Surrogate-model predictions.

Ba₉Sr₆Eu₈Br₁₆F₃₀ in Pbam, orthorhombic was studied in ML-r²SCAN+rVV10 shifted to the HSE06 gap, where its Δn at 589 nm equals 0.0209.